Output of a DFT surrogate for materials that may not exist (not simulated directly)

We ran ML-r2SCAN shifted to the HSE06 gap on UWO6 (R-3, #148) and found that its refractive index for 589 nm light polarised parallel to the c-axis is 2.5. We ran ML-r2SCAN+U shifted to the HSE06 gap on CoRaO2Cl (P1, #1) and found that its refractive index for 589 nm light polarised parallel to the c-axis is 2.0. We ran ML-r2SCAN+rVV10 shifted to the HSE06 gap on AgErP2Te6 (P-31c, #163) and found that its refractive index for 589 nm light polarised parallel to the c-axis is 3.7. We ran ML-r2SCAN+rVV10 shifted to the HSE06 gap on C4H9N (P2_1/c, #14) and found that its refractive index for 589 nm light polarised parallel to the c-axis is 1.6. We ran ML-r2SCAN+rVV10 shifted to the HSE06 gap on tetragonal CaCl2 and found that its refractive index for 589 nm light polarised parallel to the c-axis is 1.7. When scheelite-type WEuO4 is calculated with ML-r2SCAN shifted to the HSE06 gap, the refractive index for 589 nm light polarised parallel to the c-axis is 2.3. When Sr4Ge3O10 (Fmm2, #42) is calculated with ML-r2SCAN shifted to the HSE06 gap, the refractive index for 589 nm light polarised parallel to the c-axis is 1.9. When Gd3YV4O16 (Cccm) is calculated with ML-r2SCAN shifted to the HSE06 gap, the refractive index for 589 nm light polarised parallel to the c-axis is 2.1. We ran ML-r2SCAN shifted to the HSE06 gap on Ba5V3O12Cl (P2/c) and found that its refractive index for 589 nm light polarised parallel to the c-axis is 1.9. When InZn3Tl2K3Br12 (P2_1/m, #11) is calculated with ML-r2SCAN+rVV10 shifted to the HSE06 gap, the refractive index for 589 nm light polarised parallel to the c-axis is 2.0. We ran ML-r2SCAN shifted to the HSE06 gap on Ba3WN4 (Pnma) and found that its refractive index for 589 nm light polarised parallel to the c-axis is 2.4. We ran ML-r2SCAN shifted to the HSE06 gap + SOC on LaHAt2 (R3m, #160) and found that its refractive index for 589 nm light polarised parallel to the c-axis is 2.6. When C14H21BrO3 (Cc) is calculated with ML-r2SCAN+rVV10 shifted to the HSE06 gap, the refractive index for 589 nm light polarised parallel to the c-axis is 1.7. When Zr2K4Se3S3 (R-3m, #166) is calculated with ML-r2SCAN+rVV10 shifted to the HSE06 gap, the refractive index for 589 nm light polarised parallel to the c-axis is 2.5. We ran ML-r2SCAN+rVV10 shifted to the HSE06 gap on PtAg2K2SeCl10 (P-3m1, #164) and found that its refractive index for 589 nm light polarised parallel to the c-axis is 2.4. When Cr2AgAcO8 (I-4m2, #119) is calculated with ML-r2SCAN shifted to the HSE06 gap, the refractive index for 589 nm light polarised parallel to the c-axis is 2.4. We ran ML-r2SCAN shifted to the HSE06 gap on Ta2Ni3S8 (Pbam) and found that its refractive index for 589 nm light polarised parallel to the c-axis is 4.1. We ran ML-r2SCAN+U shifted to the HSE06 gap on MoWO5 (C2/c, #15) and found that its refractive index for 589 nm light polarised parallel to the c-axis is 2.6. We ran ML-r2SCAN+U shifted to the HSE06 gap on GaAlCaO4 (Imma, #74) and found that its refractive index for 589 nm light polarised parallel to the c-axis is 1.8. We ran ML-r2SCAN shifted to the HSE06 gap on CuBiLaO4 (I4mm, #107) and found that its refractive index for 589 nm light polarised parallel to the c-axis is 2.4. We ran ML-r2SCAN shifted to the HSE06 gap on CoAg2Cl4 (Cmce, #64) and found that its refractive index for 589 nm light polarised parallel to the c-axis is 2.0. We ran ML-r2SCAN+rVV10 shifted to the HSE06 gap on ScTeCl (Pmmn, #59) and found that its refractive index for 589 nm light polarised parallel to the c-axis is 2.7. We ran ML-r2SCAN shifted to the HSE06 gap + SOC on GaCuS2 (Pna2_1, #33) and found that its refractive index for 589 nm light polarised parallel to the c-axis is 2.9. We ran ML-r2SCAN shifted to the HSE06 gap on Pd2Ti3F20 (Fdd2, #43) and found that its refractive index for 589 nm light polarised parallel to the c-axis is 1.8. We ran ML-r2SCAN shifted to the HSE06 gap on Tl2GeF4 (I2_12_12_1, #24) and found that its refractive index for 589 nm light polarised parallel to the c-axis is 2.0. We ran ML-r2SCAN+rVV10 shifted to the HSE06 gap on TcCl2F2 (Immm, #71) and found that its refractive index for 589 nm light polarised parallel to the c-axis is 2.0. We ran ML-r2SCAN+U shifted to the HSE06 gap on YbCsO2 (Cmce, #64) and found that its refractive index for 589 nm light polarised parallel to the c-axis is 1.8. We ran ML-r2SCAN shifted to the HSE06 gap on Mo3V4O19 (P2_1/m, #11) and found that its refractive index for 589 nm light polarised parallel to the c-axis is 2.5. We ran ML-r2SCAN shifted to the HSE06 gap + SOC on Sr5OSe4 (I4, #79) and found that its refractive index for 589 nm light polarised parallel to the c-axis is 2.2. We ran ML-r2SCAN shifted to the HSE06 gap on NiK2PSO3 (I222, #23) and found that its refractive index for 589 nm light polarised parallel to the c-axis is 1.8. We ran ML-r2SCAN shifted to the HSE06 gap on IrZnSbO6 (P1, #1) and found that its refractive index for 589 nm light polarised parallel to the c-axis is 2.8. We ran ML-r2SCAN+U shifted to the HSE06 gap on Ca4OF6 (P4_2/nmc, #137) and found that its refractive index for 589 nm light polarised parallel to the c-axis is 1.5.